Surrogate-model predictions

Compound	Space group	System	Theory	Result
4H-silicon carbide	-	manganese in an interstitial position complexed with oxygen in an interstitial position	ML-estimated HSE06	binding energy (positive if they attract) (between neutral defects) 1.44 eV
rhombohedral lanthanum aluminate	-	substitutional sulfur impurity at the oxygen site complexed with a substitutional tungsten impurity at the lanthanum site	ML-predicted HSE06	binding energy (positive if they attract) (S_O(0) + W_La(+3) → S_O–W_La(+3)) 0.82 eV
β-gallium oxide	-	substitutional potassium impurity at the gallium site complexed with a gallium-site vacancy	ML-estimated HSE06	binding energy (positive if they attract) (K_Ga(-2) + v_Ga(+1) → K_Ga–v_Ga(-1)) 2.52 eV
rutile GeO2	P42/mnm	interstitial C next to interstitial H	ML-estimated HSE06	binding energy (positive if they attract) (C_i(+1) + H_i(+1) → C_i–H_i(+2)) 0.17 eV
polar orthorhombic hafnium oxide	Pca2₁, no. 29	substitutional beryllium impurity at the hafnium site complexed with a substitutional lithium impurity at the hafnium site	ML-estimated HSE06	binding energy (positive if they attract) (Fermi level at the host's own trapped hole's level) 1.31 eV
HfZrO4	Pc	Ga on Hf's site next to Zn on Zr's site, an ordered alloy	estimated HSE06	binding energy (positive if they attract) (Fermi level at the conduction band's bottom) -0.64 eV
GaAs (gallium arsenide)	-	substitutional fluorine impurity at the arsenic site complexed with a substitutional sulfur impurity at the arsenic site	surrogate HSE06	binding energy (positive if they attract) (F_As(-2) + S_As(+1) → F_As–S_As(-1)) 1.06 eV
hexagonal lanthanum oxide	P3̄m1, no. 164	substitutional chlorine impurity at the oxygen site complexed with hydrogen in an interstitial position	ML-estimated HSE06	binding energy (positive if they attract) (Cl_O(+1) + H_i(+1) → Cl_O–H_i(+2)) 0.15 eV
BN (boron nitride)	F4̄3m, no. 216	substitutional carbon impurity at the nitrogen site complexed with iron in an interstitial position	estimated HSE06	binding energy (positive if they attract) (between neutral defects) 4.7 eV
MgO	Fm-3m	Cd on Mg's site next to La on Mg's site	surrogate HSE06	binding energy (positive if they attract) (Cd_Mg(-1) + La_Mg(+1) + e⁻ → Cd_Mg–La_Mg(-1)) 0.71 eV
bixbyite indium oxide	Ia3̄, no. 206	substitutional lanthanum impurity at the indium site complexed with a substitutional selenium impurity at the oxygen site	ML-estimated HSE06	binding energy (positive if they attract) (La_In(0) + Se_O(+6) → La_In–Se_O(+6)) 0.32 eV
wurtzite GaN	P63mc	Cu on Ga's site next to Hf on Ga's site	estimated HSE06	binding energy (positive if they attract) (Cu_Ga(0) + Hf_Ga(+1) → Cu_Ga–Hf_Ga(+1)) 0.17 eV
2H-molybdenum disulfide	P6₃/mmc, no. 194	substitutional carbon impurity at the sulfur site complexed with a substitutional zinc impurity at the molybdenum site	surrogate HSE06	binding energy (positive if they attract) (Fermi level at the conduction band's bottom) -0.56 eV
ZnO (zinc oxide)	-	substitutional tin impurity at the zinc site complexed with an oxygen self-interstitial	surrogate HSE06	binding energy (positive if they attract) (Sn_Zn(+1) + O_i(0) + e⁻ → Sn_Zn–O_i(0)) 0.7 eV
anatase TiO2	I41/amd	B on Ti's site next to interstitial vanadium (V, which isn't a vacancy)	surrogate HSE06	binding energy (positive if they attract) (B_Ti(-1) + vanadium_i(+1) → B_Ti–vanadium_i(0)) 1.02 eV
diamond cubic Si	Fd-3m	Te on Si's site next to interstitial Li	ML-HSE06	binding energy (positive if they attract) (Te_Si(0) + Li_i(+1) → Te_Si–Li_i(+1)) 0.43 eV
GaP (gallium phosphide)	-	substitutional hafnium impurity at the gallium site complexed with antisite phosphorus on the gallium sublattice	ML-HSE06	binding energy (positive if they attract) (between neutral defects) 0.47 eV
InGaZnO₄ (IGZO)	P2/m, no. 10	substitutional beryllium impurity at the zinc site complexed with a substitutional phosphorus impurity at the indium site, alloy with ordered site occupancy	ML-estimated HSE06	binding energy (positive if they attract) (between neutral defects) 0.19 eV
baddeleyite (zirconia)	-	substitutional molybdenum impurity at the zirconium site complexed with a zirconium-site vacancy	ML-estimated HSE06	binding energy (positive if they attract) (Mo_Zr(+2) + v_Zr(0) → Mo_Zr–v_Zr(+2)) 0.14 eV
C-type yttrium oxide	-	substitutional sodium impurity at the yttrium site complexed with an yttrium-site vacancy	ML-HSE06	binding energy (positive if they attract) (Fermi level at the conduction band's bottom) -1.52 eV
α-quartz SiO2	P3221	interstitial Cu next to interstitial F	estimated HSE06	binding energy (positive if they attract) (between neutral defects) 5.87 eV
α-alumina	R3̄c, no. 167	substitutional boron impurity at the aluminum site complexed with manganese in an interstitial position	ML-predicted HSE06	binding energy (positive if they attract) (B_Al(0) + Mn_i(0) → B_Al–Mn_i(0)) 1.48 eV
ceria (CeO2)	Fm-3m	Mo on Ce's site next to Te on O's site	ML-HSE06	binding energy (positive if they attract) (Mo_Ce(+1) + Te_O(0) → Mo_Ce–Te_O(+1)) 1.02 eV
InP (indium phosphide)	-	substitutional fluorine impurity at the phosphorus site complexed with oxygen in an interstitial position	surrogate HSE06	binding energy (positive if they attract) (F_P(0) + O_i(0) → F_P–O_i(0)) 0.9 eV